Machine-learning estimates, not calculations

ML-r2SCAN+rVV10 predicts that monoclinic Ni₃Sn₄ (100) grown on hexagonal NbN (101̄1) has a work of separation of 3.55 J m-2.
ML-r2SCAN+rVV10 predicts that the Sr (001)/TiAl-terminated Ti₃AlC (001) interface (remark: this method has passed no lab check, and failed one on pairs that react) has a work of separation of 1.32 J m-2.
ML-r2SCAN+rVV10 predicts that I41md NbP(101) on Pmn21 Cu2ZnSiS4(110) (remark: this method failed a lab check: work of separation) has a work of separation of 0.84 J m-2.
ML-r2SCAN+rVV10 predicts that tetragonal MgF₂ (110) grown on trigonal La₂O₃ (0001) has a work of separation of 1.14 J m-2.